These calculated values have been blurred a little, so none is exact

monoclinic ZrO2, complex of C in place of one O atom and a C atom occupying an O site
functional: approximate HSE06
remark: C_O–C_O(+8) has rearranged away from the named sites; C_O–C_O(+8) may not be converged; the host may rearrange around C_O(+4); a level of C_O–C_O may be missing
energy released by the reaction C_O(+4) + C_O(+4) → C_O–C_O(+8): -0.5 eV